Rough figures, taken from calculations and perturbed at random.

Going by approximate hybrid DFT (HSE06), the metastable transition level below conduction band (+1/0) for a complex of a vacant As site and In-site Si in CuAu-type In0.5Ga0.5As (ordered arrangement of the alloy atoms) (remark: the host may rearrange around Si_In–v_As(0)) should be about 0.6 eV.
Our approximate hybrid DFT (HSE06) estimate of the metastable transition level below conduction band (-2/-3) for a complex of O-site C and Zr-site Al in monoclinic ordered Hf0.5Zr0.5O2 (Pc, ordered arrangement of the alloy atoms) is about 1.7 eV.
Approximate hybrid DFT (HSE06) metastable transition level below conduction band (0/-1) for a Li interstitial in monoclinic hafnium dioxide (P21/c) (remark: some electrons of Li_i(-1) may be the host's own): about 0.18 eV.
For a complex of Hf-site Ti and O-site C in monoclinic ordered Hf0.5Zr0.5O2 (Pc, ordered arrangement of the alloy atoms) (remark: the host may rearrange around C_O–Ti_Hf(+4)), approximate hybrid DFT (HSE06) gives the metastable transition level below conduction band (+4/+3) as about 2.3 eV.
With approximate hybrid DFT (HSE06), the metastable transition level below conduction band (+2/+1) for a complex of a H interstitial and a vacant F site in cubic CaF2 (calcium difluoride) (Fm-3m) is 4.0 eV.
When a complex of a vacant O site and O-site N in alpha-stannous oxide is treated with approximate hybrid DFT (HSE06), the metastable transition level below conduction band (+1/0) is about -0.47 eV.
Within the approximate hybrid DFT (HSE06) approximation, the metastable transition level below conduction band (0/-1) for a complex of a F interstitial and Zr-site Ga in monoclinic zirconium oxide takes the value 2.9 eV.
We report the approximate hybrid DFT (HSE06) metastable transition level below conduction band (+2/+1) for a complex of a H interstitial and O-site F in hexagonal germanium oxide as 1.6 eV.
The entry for Cl on O's site next to N on O's site in monoclinic ZrO2 (P21/c) (remark: the host may rearrange around Cl_O–N_O(+2)) records the approximate hybrid DFT (HSE06) metastable transition level below conduction band (+2/+1) as 2.99 eV.
Density functional theory with approximate hybrid DFT (HSE06) puts the metastable transition level below conduction band (0/-1) for a complex of the O self-interstitial and Zr-site Nb in monoclinic zirconium oxide at 3.16 eV.
For Ga on Hf's site next to Ga on Hf's site in HfZrO4 (Pc, an ordered alloy), we find the approximate hybrid DFT (HSE06) metastable transition level below conduction band (-2/-3) to be 0.45 eV.
